Output of a DFT surrogate

| compound | symmetry | case | functional | remark | result |
|---|---|---|---|---|---|
| triclinic NaGa₆CuTe₁₀ (sodium gallium copper telluride) | P1̄ | (11̄0) face | ML-DFT (r2SCAN) | - | surface energy per unit area 0.27 J/m^2 |
| LaₓY₁₋ₓScO₃ (x = 0.5)/BaₓCa₁₋ₓSnO₃ (x = 0.5) interface, strained to KTaO₃ (001) | - | - | an ML model of a dielectric-dependent hybrid with spin–orbit coupling | this method failed a lab check | VBO (La₀.₅Y₀.₅ScO₃ − Ba₀.₅Ca₀.₅SnO₃) 0.80 eV |
| orthorhombic Cs₂WO₄ (cesium tungsten oxide) | Pnma | (010) face, from the bulk band edges | ML-hybrid DFT (HSE06) | - | E_vac − E_VBM 7.65 eV |
| trigonal Ca₃La₁₄Zn₂Ni₇Ge₁₀ | P3 | - | ML-DFT (r2SCAN) | - | E_f -0.72 eV per atom |
| Ba3BAs3O12 | Ibca | - | ML-hybrid DFT (HSE06) | - | high-frequency relative permittivity 2.81 |
| cubic GaN (gallium nitride) | F4̄3m | C_N center | ML-DD-RSH-CAM | further charges may be stable | (0/+1) level relative to the valence band maximum 0.55 eV |
| Pd5InZn | P4/mmm | - | ML-r²SCAN, from the Fermi surface | - | directionally averaged Drude plasma energy 5.62 eV |
| KIrSeS | P-3m1 | interstitial S | ML-hybrid DFT (HSE06) | further charges may be stable | acceptor ionization energy (-1/0) 1.49 eV |
| monoclinic K₂SrZrF₈ (potassium strontium zirconium fluoride) | P2/m | - | ML-DFT (r2SCAN) | - | estimated energy band gap 6.80 eV |
| orthorhombic Pb-Rh-Ir compound Pb₂Rh₃Ir₃ | Pmmm | - | ML-DFT (r2SCAN) | - | bulk elastic modulus 223 GPa |
| a-SiO₂/RuCr interface | - | - | ML-DFT (r2SCAN) | a learned potential made the glass; this method failed a lab check | effective gate work function φm,eff 4.16 eV |
| hexagonal Zr₆BBi₂ | P6̄2m | vacancy-mediated B self-diffusion, path: the easiest | ML-r²SCAN on a learned potential's paths | - | migration barrier 2.56 eV |
| cubic Ni-Ga-Ag compound Ni₂GaAg | Fm3̄m | - | ML-PBEsol with spin–orbit coupling | - | ρ(300 K) 7.4 micro-ohm cm |
| hexagonal Li-Pt-Al compound LiPtAl | P6̄2m | - | ML-DFT (r2SCAN) | - | ρ(300 K) 14.2 micro-ohm cm |
| tetragonal Sc-Ni-Ag compound Sc₆NiAg₂ | I4/mmm | - | ML-DFT (r2SCAN) | - | E_f -0.18 eV per atom |
| orthorhombic AgFeO₃ (silver iron oxide) | Cmcm | vacancy-mediated O self-diffusion, ion charge: -2, path: the easiest | ML-HSE06 on a learned potential's paths | - | migration barrier 0.89 eV |
| monoclinic Li₂AgF₄ (lithium silver fluoride) | C2/c | - | ML-DFT (r2SCAN) | - | electron band mass 19.2 m0 |
| monoclinic Ge₄SiS₆ | Cc | neutral V_S center, S-rich | ML-DFT (r2SCAN) | - | E_f 1.88 eV |
| orthorhombic Mg₃C₂ (magnesium carbide) | Pnma | - | ML-DFT (r2SCAN) | - | bulk elastic modulus 84 GPa |
| amorphous Y₀.₄₄Si₀.₄₁La₀.₀₈Mg₀.₀₇O₁.₆₇ | - | - | ML-DFT (r2SCAN) | a learned potential made the glass | ΔE_form -3.41 eV per atom |
| Sc3Ge2 | R3m | (12-32) surface | ML-DFT (PBEsol) | - | E_vac − EF 3.54 eV |
| tetragonal CuGa₂S₄ (copper gallium sulfide) | I4̄ | Cu–Ga exchange defect, charge: 0 | ML-DFT (r2SCAN) | - | total energy change on exchanging the positions of two nearby atoms 0.58 eV |
| hexagonal MgB₂ (magnesium boride) | P6/mmm | (101̄1) face | ML-DFT (PBEsol) | - | E_vac − EF 3.71 eV |
| rhombohedral RbCu₃O₂ (rubidium copper oxide) | R3̄m | Cuᵢ center, growth conditions most conducive to defect formation | ML-r²SCAN with HSE06 band edges | further charges may be stable | midgap formation energy 1.45 eV |